Machine-learning estimates, not calculations

With surrogate r2SCAN+rVV10, we obtain for 3R-CuCrO2(1-102) with a hexagonal MnSb(10-10) overlayer (remark: this method failed a lab check: work of separation) a work of separation of 0.77 J/m².
Calculations on cubic CaSe(100) with a tetragonal CoSn2(101) overlayer with surrogate r2SCAN+rVV10 (remark: this method failed a lab check: work of separation) yield a work of separation of 0.42 J/m².
With surrogate r2SCAN+rVV10, we obtain for Im-3m Cs(110) on Pm-3m CsBr(110) (remark: this method failed a lab check: work of separation) a work of separation of 0.23 J/m².
With surrogate r2SCAN+rVV10, we obtain for marcasite-type NiSb2(010) with a rhombohedral PdCoO2(01-12) overlayer a work of separation of 1.14 J/m².